Estimates, from a fitted model

Columns: ML-estimated band gap [electron-volts]; ML-estimated polycrystalline bulk modulus [GPa]
Cd4STe3 is 1.47 47
Nd5O4(IrO3)2Cl3 (space group C2/m) is 1.15 100
PbAl6S10 is 3.16 38
AgLaSe2 (space group I-42d) is 1.74 55
Rb2Cu10Se6Te5Bi4 is 0.61 36
LiCu3TiSe3.75S0.25 is 1.86 46
As3NdZn3 (space group P6_3/mmc) is 0.33 65
Cs2Mg3Te4 (space group Ibam) is 3.23 19
RbMnCl3 is 5.38 24
Rb3Hf2Mo9I21Cl2 is 1.46 17
GeS0.75Se0.25 (space group Pnma) is 1.47 38
Al0.94Au0.06I3 (space group P2_1/c) is 3.11 8
Cu2Zn0.2Mg0.8SnS4 is 1.58 68
Ba3Ti2SnO9 is 3.21 150
Cs0.01Rb1.99HgSe2 is 2.61 18
RbCoBr3 is 2.90 17
LaNb2LiO7 is 3.60 90
AuCl4O8 is 2.85 14
NbFe(CaO3)2 (space group R3m) is 2.06 160
PI5 is 1.92 9
MnAsS3 is 2.10 32
La2O2PSbZn2 is 1.06 76
Sr4Gd2GeAs6 is 0.74 51
Sn3.8Si0.2P2.65 is 0.73 48
ZnGeSb2 is 0.54 57
Li2Ta2PdO7 is 2.40 130
Cu3NaEu3S8 (space group P4/nbm) is 1.10 65
Ag3Ir(CN)6 is 4.36 22
Na4HgGe2Pb2S9 is 2.29 32
Ca2HgN2 is 1.42 75
KPS2 is 2.60 15
Te2Be17 is 1.77 100